Surrogate-model predictions (not calculations)

amorphous Mo61B20Zr19
functional: ML-r²SCAN
remark: a learned potential made the glass; the modulus is about 15% above a fully relaxed glass's
elastic modulus: 163 GPa